Estimated by a model fitted to DFT

ML-r2SCAN+rVV10 predicts that orthorhombic BaPd (111) on a hexagonal LiPd (10-11) substrate has a W_sep of 1.47 J m-2.
ML-r2SCAN+rVV10 gives cubic TiN (100) on an orthorhombic SrCaSi (100) substrate (remark: this method failed a lab check: work of separation) a W_sep of 0.72 J m-2.
ML-r2SCAN+rVV10 predicts that Ir (001) on Ti-terminated 211 MAX-structured Ti2SC (0001) (remark: this method has passed no lab check, and failed one on pairs that react) has a W_sep of 6.68 J m-2.
ML-r2SCAN+rVV10 gives P-3m1 TiSe2(0001) on Fm-3m Na2O(111) (remark: this method failed a lab check: work of separation) a W_sep of 0.42 J m-2.
ML-r2SCAN+rVV10 gives Fd-3m PrMg2(111) on Fd-3m LaRu2(111) a W_sep of 2.49 J m-2.
ML-r2SCAN+rVV10 predicts that tetragonal K2HgO2 (001) on an orthorhombic MoO3 (100) substrate has a W_sep of 0.49 J m-2.
ML-r2SCAN+rVV10 gives tetragonal CoGa3 (001) on a hexagonal YInO3 (10-10) substrate (remark: this method failed a lab check: work of separation) a W_sep of 1.9 J m-2.
ML-r2SCAN+rVV10 gives cubic Co2MnSi (110) on a cubic Ba3SnO (110) substrate a W_sep of 1.21 J m-2.
ML-r2SCAN+rVV10 gives cubic LaRh2 (111) on a tetragonal V5Si3 (110) substrate a W_sep of 3.16 J m-2.
ML-r2SCAN+rVV10 predicts that cubic Fe (111) on a cubic TiN (100) substrate has a W_sep of 3.1 J m-2.
ML-r2SCAN+rVV10 gives cubic LaSe (100) on a hexagonal WB2 (10-12) substrate a W_sep of 2.13 J m-2.
ML-r2SCAN+rVV10 predicts that orthorhombic IrGe (001) on an orthorhombic SrH2 (100) substrate (remark: this method failed a lab check: work of separation) has a W_sep of 1.47 J m-2.
ML-r2SCAN+rVV10 gives cubic LaMg3 (100) on a rhombohedral Bi (01-12) substrate a W_sep of 1.69 J m-2.
ML-r2SCAN+rVV10 predicts that cubic Au (111) on an orthorhombic Ta3N5 (001) substrate (remark: this method failed a lab check: work of separation) has a W_sep of 1.31 J m-2.
ML-r2SCAN+rVV10 predicts that cubic ScPd3 (110) on a monoclinic TaAs2 (20-1) substrate has a W_sep of 2.63 J m-2.
ML-r2SCAN+rVV10 predicts that P4/nmm HfSiS(001) on P4/mbm Nb3B2(111) has a W_sep of 2.03 J m-2.
ML-r2SCAN+rVV10 gives R-3m Bi(01-12) on Cmc21 MoP2(010) a W_sep of 1.01 J m-2.
ML-r2SCAN+rVV10 predicts that cubic Si (111) on a cubic BAs (111)B substrate has a W_sep of 2.38 J m-2.
ML-r2SCAN+rVV10 gives Pm-3m HoMg(110) on F-43m ZnS(110) (remark: this method failed a lab check: work of separation) a W_sep of 2.07 J m-2.
ML-r2SCAN+rVV10 gives orthorhombic Ti3B4 (001) on an orthorhombic Ca2Ge (100) substrate (remark: this method failed a lab check: work of separation) a W_sep of 1.57 J m-2.
ML-r2SCAN+rVV10 predicts that P63/mmc Ru(0001) on Pnnm InS(100) (remark: this method failed a lab check: work of separation) has a W_sep of 1.93 J m-2.
ML-r2SCAN+rVV10 gives I4/mmm Gd2BiO2(101) on I4/m Nb5Te4(110) a W_sep of 0.85 J m-2.
ML-r2SCAN+rVV10 predicts that Pm-3m ScPd3(100) on Ccce AuSn4(010) has a W_sep of 2.71 J m-2.
ML-r2SCAN+rVV10 gives Na (110) on rutile-structured SnO2 (101) (remark: this method failed a lab check: a work of adhesion's change between two substrates) a W_sep of 2.12 J m-2.
ML-r2SCAN+rVV10 gives Cmcm Sr2Ta2O7(010) on Fd-3m Co3O4(100) a W_sep of 1.41 J m-2.
ML-r2SCAN+rVV10 gives I4/mmm TaNi2(001) on Fm-3m Pt(111) a W_sep of 4.67 J m-2.
ML-r2SCAN+rVV10 gives hexagonal V2AlC (0001) on a hexagonal Hf (0001) substrate a W_sep of 4.76 J m-2.
ML-r2SCAN+rVV10 predicts that P42/mnm RuO2(100) on C2/m SrBi2O4(100) (remark: this method failed a lab check: work of separation) has a W_sep of 0.53 J m-2.
ML-r2SCAN+rVV10 gives cubic Cu3Au (110) on a tetragonal CuInSe2 (101) substrate (remark: this method failed a lab check: work of separation) a W_sep of 1.45 J m-2.
ML-r2SCAN+rVV10 gives rhombohedral PtTe (0001) on a rhombohedral CaSnF6 (01-12) substrate (remark: this method failed a lab check: work of separation) a W_sep of 0.16 J m-2.
ML-r2SCAN+rVV10 gives tetragonal BaCu2O2 (112) on an orthorhombic AlGaN2 (010) [wurtzite (10-10)] substrate a W_sep of 1.65 J m-2.
ML-r2SCAN+rVV10 predicts that orthorhombic Ir2Si (010) on a cubic BaF2 (110) substrate (remark: this method failed a lab check: work of separation) has a W_sep of 0.53 J m-2.